Surrogate-model predictions for known or invented materials

ML-r2SCAN run on O4 Pt1 Sr2 (Cmce) finished: electronic dielectric constant = 6.4